Estimates for ideal, clean interfaces

According to ML-estimated r2SCAN+rVV10, P4/mmm TiAl(001) on Fd-3m Si(111) (remark: this method failed a lab check: work of separation) has an ideal work of separation (W_sep) of 3.98 J m-2.
According to ML-estimated r2SCAN+rVV10, Ta3AlC2(0001)/YP(100) has an ideal work of separation (W_sep) of 2.72 J m-2.